Neural-network predictions.

ML-HSE06 run on CdGe7Te8 (R3m) finished: estimated bandgap = 0.77 eV